We used a machine-learned model to estimate what the named method would give for every value below; these are not calculations or measurements. Some random noise has been added.

In this work, the relaxed separation work for the Cu(111)/MoO3(100) (molybdite structure) boundary decorated with S at an areal density of 10.4 nm^-2 (remark: not checked against measurements) at the ML-predicted r2SCAN level is about 0.21 J/m2.
The value we adopt for the ML-predicted HSE06 neutral-state binding energy of Sc on the Si sublattice as a nearest neighbour of a single W interstitial in ZrSiO4 is about 5.7 eV.
Next is a layer of Pd(001) on a substrate of β-silicon nitride-type Si3N4(0001) with 13.3 atoms of H per square nanometre sandwiched between them (remark: not checked against measurements), where ML-predicted r2SCAN puts the relaxed interfacial work of separation at 1.32 J/m².
Going by ML-predicted r2SCAN, the dopant segregation energy for an extra F atom between lattice sites located at the SiGe(110)/Pt5Ga3 boundary (remark: an idealized interface) should be -0.5 eV.
The entry for CaTiO3(001) (orthorhombic perovskite structure) covered first with F at a dose of 1.2e15 cm^-2 and then with Ga(010) (remark: this method failed a lab check: a work of adhesion's change between two substrates) records the ML-predicted r2SCAN+rVV10 relaxed separation work as 1.3 J/m².
As for Sr(111) on ζ-Fe2N-type V2C(111) with 1.50 ML of Cl between them (remark: this method has passed no lab check, and failed one on pairs that react), the relaxed separation work (lower of the values for leaving the impurity on the film or on the substrate) with ML-predicted r2SCAN+rVV10 comes out at 0.8 J/m².
This section concerns an extra H atom between lattice sites paired with the Ca_Si substitutional defect at nearest-neighbour distance in SiGe, ordered as zinc blende (the real alloy is random) (remark: all defects neutral), whose pairwise binding energy in ML-predicted HSE06 is 2.2 eV.
Within the ML-predicted HSE06 approximation, the binding energy (neutral pair relative to its separate neutral parts, positive if bound) for zinc-blende GaP containing the Co_i defect and the O_i defect as nearest neighbours takes the value 1.6 eV.
Within ML-predicted HSE06, the neutral-pair binding energy (positive when the pair is more stable than its separate neutral parts) for one vanadium atom in place of a host Si atom and Se occupying one Si site in adjacent positions in the SiGe lattice comes to 0.9 eV.
Entry for the Zn(0001)/Li2O(110) (antifluorite structure) interface with B at 1/2 monolayer coverage (remark: this method failed a lab check: a work of adhesion's change between two substrates): ML-predicted r2SCAN+rVV10 relaxed separation energy per unit area = 1.0 J/m².
For silicon containing a single W interstitial attached to a vacancy decorated with two P on adjacent substitutional sites (remark: all defects neutral), ML-predicted HSE06 gives the interstitial-to-cluster binding energy as about 2.7 eV.
In the case of Y-ended aluminium diboride-type YB2(11-21) coated with Ba(110), with 5.4 H atoms per square nanometre at the boundary (remark: this method has passed no lab check, and failed one on pairs that react), the work of separation (relaxed separated slabs minus the joined interface, per unit area, with the impurity on its preferred side) from ML-predicted r2SCAN+rVV10 is 1.21 J/m².
